Learned estimates of DFT results (not first-principles results):

Calculations on the (100) surface of K4TiOSe3 (space group Pnma, #62) with ML-r²SCAN+rVV10 yield an ionisation energy of 3.90 eV.

With ML-r²SCAN+rVV10, we obtain for the (113) surface of ordered Rb0.25Na1.75AgAs0.5P0.5 (space group Amm2, #38) an ionisation energy of 3.06 eV.

Calculations on the (121) surface of magnesium aluminium oxide (space group Pnma, #62) with ML-r²SCAN+rVV10 yield an ionisation energy of 6.96 eV.

With ML-r²SCAN+rVV10, we obtain for the (100) surface of Sr3ZnTe4 (space group P-43m, #215) an ionisation energy of 5.19 eV.

Calculations on the (110) surface of Sr4SiAs4 (space group P-43n, #218) with ML-r²SCAN+rVV10 yield an ionisation energy of 3.12 eV.

Calculations on the (-121) surface of MgTl2BiF11 (space group P-1, #2) with ML-r2SCAN meta-GGA yield an ionisation energy of 8.68 eV.

Calculations on the (100) surface of MgO (space group Pbcm) with ML-r²SCAN+rVV10 yield an ionisation energy of 5.66 eV.

Calculations on the (001) surface of BeCdZn2Se4 (space group I-42m) with ML-r2SCAN meta-GGA yield an ionisation energy of 5.78 eV.

Calculations on the (110) surface of CaLaAlO4 (space group I4mm, #107) with ML-r²SCAN+rVV10 yield an ionisation energy of 5.99 eV.

Calculations on the (102) surface of ordered In0.25Al0.75N (space group I-42m, #121) with ML-r2SCAN meta-GGA yield an ionisation energy of 5.54 eV.

With ML-r2SCAN meta-GGA, we obtain for the (10-10) surface of Li2HfN2 (space group P63mc) an ionisation energy of 3.20 eV.

Calculations on the (110) surface of ordered Hg0.5Zn0.5Se (space group Pna21, #33) with ML-r2SCAN meta-GGA yield an ionisation energy of 5.69 eV.

Calculations on the (10-1) surface of Mg3ZnCd4O8 (space group P21/c) with ML-r²SCAN+U yield an ionisation energy of 5.03 eV.

Calculations on the (001) surface of BaSr2GeO5 (space group I4/mcm, #140) with ML-r2SCAN meta-GGA yield an ionisation energy of 2.79 eV.

With ML-r2SCAN meta-GGA, we obtain for the (110) surface of SnSb2O7 (space group C2/c, #15) an ionisation energy of 7.80 eV.

Calculations on the (013) surface of Hf3CuSbSe4S4 (space group Pc, #7) with ML-r2SCAN meta-GGA yield an ionisation energy of 5.46 eV.

With ML-r2SCAN meta-GGA, we obtain for the (130) surface of BaDyLiSe3 (space group Cmcm, #63) (remark: 4f levels left out) an ionisation energy of 4.76 eV.

With ML-r2SCAN meta-GGA, we obtain for the (10-12) surface of PbSnTeO6 (space group P-31c, #163) an ionisation energy of 6.76 eV.

Calculations on the (001) surface of Hf3Sc4SiO14 (space group P41212, #92) with ML-r2SCAN meta-GGA yield an ionisation energy of 6.48 eV.

With ML-r²SCAN+rVV10, we obtain for the (001) surface of Cs2NaAlAs2 (space group P4/nmm, #129) an ionisation energy of 1.40 eV.

Calculations on the (110) surface of CaMgF4 (space group I41/a) with ML-r2SCAN meta-GGA yield an ionisation energy of 8.57 eV.

With ML-r2SCAN meta-GGA, we obtain for the (010) surface of BaLaHfTaO7 (space group Imma, #74) an ionisation energy of 5.20 eV.

With ML-r2SCAN meta-GGA, we obtain for the (101) surface of Sc3BiO6 (space group Ibca) an ionisation energy of 5.12 eV.

With ML-r²SCAN+rVV10, we obtain for the (101) surface of In4As2Se3 (space group C2, #5) an ionisation energy of 5.65 eV.

Calculations on the (011) surface of ordered Cs0.5Na1.5PbO2 (space group Pnma, #62) with ML-r²SCAN+rVV10 yield an ionisation energy of 3.56 eV.

With ML-r²SCAN+rVV10, we obtain for the (11-20) surface of ordered Mg0.5Cd0.5Te0.5S0.5 (space group P3m1, #156) an ionisation energy of 5.66 eV.

With ML-r²SCAN+rVV10, we obtain for the (120) surface of ThCoBi (space group Pca21) an ionisation energy of 3.78 eV.

Calculations on the (11-20) surface of Mg2HgTe3 (space group P3m1, #156) with ML-r²SCAN+rVV10 yield an ionisation energy of 5.62 eV.

Calculations on the (110) surface of Rb2CaBr2F2 (space group I4/mmm) with ML-r2SCAN meta-GGA yield an ionisation energy of 6.41 eV.

With ML-r2SCAN meta-GGA, we obtain for the (001) surface of Ag3PSe4 (space group Pmn21, #31) an ionisation energy of 5.38 eV.

Calculations on the (100) surface of C2H6BaN4O5 (space group P21/c) with ML-r2SCAN meta-GGA yield an ionisation energy of 6.16 eV.

Calculations on the (100) surface of Cs2MgCd2Te4 (space group Pnma, #62) with ML-r²SCAN+rVV10 yield an ionisation energy of 4.18 eV.